Estimated by a model fitted to DFT

At the surrogate HSE06 level, Te replacing an O atom beside an Al atom occupying a Zr site in monoclinic ZrO2 (P21/c) shows a neutral complex dissociation energy of 2.75 eV.